Neural-network predictions for known or invented materials

We ran ML-r2SCAN+rVV10 on RbPSeS$_2$ [Immm] and found that its shear elastic modulus is 7.2 GPa.

When Cs4Ac3Be2CuTe10 [Pbcn] is calculated with ML-r2SCAN+rVV10, the shear elastic modulus is 12.7 GPa.

When Be$_{12}$CON$_6$ [Cmc2$_1$] is calculated with ML-r2SCAN, the shear elastic modulus is 183 GPa.

When silver copper phosphide (Ag$_2$CuP) [P6$_3$/mmc] is calculated with ML-r2SCAN, the shear elastic modulus is 24.0 GPa.